Calculated results with some random noise added

| Formula | Symmetry | Case | Theory | Remark | Result |
|---|---|---|---|---|---|
| β-Ga2O3 | C2/m | C on O's site next to F on O's site | approximate HSE06 | - | pair binding energy for neutral pair from neutral constituents (positive if bound) 1.59 eV |
| wurtzite ZnO | P63mc | Al on Zn's site next to F on O's site | approximate HSE06 | - | pair binding energy for (Al_Zn–F_O) (q = +2) formed from Al_Zn (q = +1) + F_O (q = +1) (positive if bound) -0.81 eV |
| wurtzite GaN | P63mc | Be on Ga's site next to Sn on Ga's site | approximate HSE06 | - | pair binding energy for Fermi energy at the valence band edge (positive if bound) 0.51 eV |
| 4H-SiC | P63mc | Mg on Si's site next to O on C's site | approximate HSE06 | - | pair binding energy for Fermi energy at the valence band edge (positive if bound) 1.6 eV |
| monoclinic zirconia | - | N_O-N_O pair | approximate HSE06 | - | (2+/+) level relative to the valence band maximum 2.63 eV |
| α-alumina | R-3c | C_O-Va_O pair | approximate HSE06 | C_O–v_O(+5) can rearrange into a lower defect; C_O–v_O(+5) may not be converged; C_O–v_O(+4) may not be converged | (5+/4+) level relative to the valence band maximum 0.84 eV |
| diamond cubic Si | Fd-3m | Te on Si's site next to Zn on Si's site | approximate HSE06 | - | pair binding energy for (Te_Si–Zn_Si) (q = 0) formed from Te_Si (q = +2) + Zn_Si (q = -2) (positive if bound) 1.85 eV |
| yttrium oxide | Ia-3 | vacancy-mediated Mg diffusion on the Y sublattice, bixbyite, net charge -4 | approximate r²SCAN | The guest and the vacancy have formal charges of one sign, so they may repel, and be kept together only by the definition | E_mig for 3D diffusion 2.01 eV |